largely disordered Au3Al/Al2O3 | ML-r2SCAN (remark: a learned potential made the glass; this method failed a lab check) | effective work function 4.46 eV
Zr4FeSi7 [Pm], (210) surface | an ML model of the study of adsorption in HSE06+D4 (starting from r2SCAN's structures) | adsorption energy of H by HSE06+D4 -0.69 eV
amorphous zinc-arsenic-tellurium (18 at.% Zn, 11 at.% As and 71 at.% Te) | ML-r2SCAN+rVV10 (remark: a learned potential made the glass) | formation energy -0.05 eV/atom
rhombohedral RbLaS2 (10-14) on top of orthorhombic CaZrO3 (010) | ML-r2SCAN+rVV10 (remark: this method failed a lab check) | work of separation 1.37 J/m²
Zn6ZrGa8 [P-3m1] | ML-HSE06 | formation energy -0.08 eV/atom
Si5S4 [I4/m], (110) surface | ML-r2SCAN | adsorption energy of N by r2SCAN -0.23 eV
Sn2Ca2Ce [P4/mmm] | ML-r2SCAN | plasma frequency 1.65 eV
HfSi7H16C8O8 [P-1] | ML-HSE06 | electronic permittivity 2.74